ML-r2SCAN+U+rVV10 gives Br14Cl16Cs16I2Li7Na in P1, No. 1 a formation energy of -1.82 eV/atom. ML-DFT-PBEsol predicts that CuN3Th2 in P-6m2, No. 187 has a formation energy of -1.22 eV/atom. ML-DFT-r2SCAN predicts that In4Mg18P9Y2 in Cm, No. 8 has a formation energy of -0.64 eV/atom. ML-r2SCAN+U gives YbYCu2O5 in C2/c a formation energy of -2.42 eV/atom. ML-r2SCAN+U predicts that ScInO3 in Pnma has a formation energy of -2.84 eV/atom. ML-DFT-r2SCAN gives YMnAlFe3Ni10 in P21/m a formation energy of -0.22 eV/atom. ML-DFT-r2SCAN predicts that Ga3LaO7Sr in P2/m, No. 10 has a formation energy of -2.65 eV/atom. ML-DFT-r2SCAN gives Sc4Ni3Ag2Au13 in P4mm a formation energy of -0.46 eV/atom.